We used a machine-learned model to estimate what the named method would give for every value below; these are not calculations or measurements. Some random noise has been added.

Q: What is the ML-predicted r2SCAN meta-GGA interfacial segregation energy for the B_i defect at the Si(111) face beneath a layer of Mo3Ge (remark: an idealized interface)? A: -3.2 eV.
With exchange and correlation described by ML-predicted r2SCAN meta-GGA, the segregation energy for the Hf5Ga3/Si(001) heterointerface hosting substitutional B on the Si site (remark: an idealized interface) is -1.8 eV.
Modelling P on Se's site next to interstitial Al in 2H-WSe2 (P63/mmc) with ML-predicted HSE06 hybrid DFT, one finds that the Eb (positive if bound) for neutral pair from neutral constituents is 1.99 eV.
Here the film-substrate work of separation (including relaxation, with the impurity remaining on the surface where it is more stable) for Ta(110)/HfO2(001) (baddeleyite type) with a sheet density of 7.6e14 O atoms per cm² between film and substrate (remark: not checked against measurements) is given by ML-predicted r2SCAN meta-GGA as 1.7 J m-2.
System: the Ge_Ga-Ni_i associate in beta-Ga2O3; functional: ML-predicted HSE06 hybrid DFT; binding energy Eb (neutral pair from neutral constituents, positive = bound): 0.6 eV.
